SrScV4BiO14 [#1], (01-1)-oriented surface by ML-r2SCAN+rVV10 => valence band maximum below the vacuum level 7.49 eV
MgNiMnO4 [#51], (112)-oriented surface by ML-DFT-r2SCAN => valence band maximum below the vacuum level 5.55 eV
C9H4FeN2O4 [#14], (001)-oriented surface by ML-r2SCAN+rVV10 => valence band maximum below the vacuum level 4.33 eV
ZrTaN3 [#32], (111)-oriented surface by ML-DFT-r2SCAN => valence band maximum below the vacuum level 5.63 eV
BaSrSc4O8 [#63], (130)-oriented surface by ML-DFT-r2SCAN => valence band maximum below the vacuum level 4.54 eV
Bi2P3N7 [#113], (001)-oriented surface by ML-DFT-r2SCAN => valence band maximum below the vacuum level 4.07 eV
CuGa3PN5 [#20], (401)-oriented surface by ML-r2SCAN+rVV10 => valence band maximum below the vacuum level 5.01 eV
K3AlO3 [C2/m], (11-1) surface by ML-DFT-r2SCAN => valence band maximum below the vacuum level 3.01 eV
NaZnAlS3 [Cm], (010) surface by ML-r2SCAN+rVV10 => valence band maximum below the vacuum level 6.01 eV
Sb2TeSe2 [#14], (010)-oriented surface by ML-r2SCAN+rVV10 => valence band maximum below the vacuum level 5.19 eV
Zn2SnP2I2 [#115], (103)-oriented surface by ML-r2SCAN+rVV10 => valence band maximum below the vacuum level 5.68 eV
AgScSe2 [#227], (311)-oriented surface by ML-r2SCAN+rVV10 => valence band maximum below the vacuum level 5.42 eV
sodium bismuthate [#201], (100)-oriented surface by ML-DFT-r2SCAN => valence band maximum below the vacuum level 5.99 eV
potassium perrhenate [#88], (001)-oriented surface by ML-DFT-r2SCAN => valence band maximum below the vacuum level 8.00 eV
YInN2 [Pnma], (010) surface by ML-DFT-r2SCAN => valence band maximum below the vacuum level 4.53 eV
CdMnTe2 [#160], (11-20)-oriented surface by ML-r2SCAN+rVV10 => valence band maximum below the vacuum level 5.58 eV